Machine-learning estimates, not calculations

| Crystal | System | Method | Fixed-charge binding energy for In_Hf(-1) + O_Hf(-5) → In_Hf–O_Hf(-6) [eV] |
|---|---|---|---|
| polar orthorhombic HfO2 | In on Hf's site next to O on Hf's site | estimated HSE06 | -0.17 |